Estimated by a model fitted to DFT

estimated r²SCAN+rVV10 gives a hexagonal CrSb(10-10)/hexagonal Ta4AlC3(0001) junction an interfacial work of separation of 3.11 J m-2.
estimated r²SCAN+rVV10 predicts that a rhombohedral PdCoO2(0001)/fcc Pb(100) junction has an interfacial work of separation of 3.16 J m-2.
estimated r²SCAN+rVV10 gives I4/mmm TaNi2(001) on R-3m Ba3Nb2O8(0001) (remark: this method failed a lab check: work of separation) an interfacial work of separation of 0.49 J m-2.
estimated r²SCAN+rVV10 gives the CoAl(110)–brookite-structured TiO2(001) interface (remark: this method failed a lab check: a work of adhesion's change between two substrates) an interfacial work of separation of 1.48 J m-2.